Properties predicted by machine learning (not calculations):

compound	space group	case	method	surface energy [J m-2]
intermetallic La4Pt3Ga(201)	Pm, monoclinic	-	ML-DFT-r2SCAN	0.9
ordered ZnTe0.5S0.5(10-10)	P3m1, trigonal	-	ML-r2SCAN+rVV10	0.4
Tl2PbCl4	P21/m	(100) surface	ML-r2SCAN+rVV10	0.2
Hf2TaGe2	P4/mbm	(100) surface	ML-DFT-r2SCAN	2.2